Estimates, from a fitted model

# ML-estimated hardness [GPa]; ML-estimated incompressibility [GPa]
Si0.03Ge0.97C is 25, 192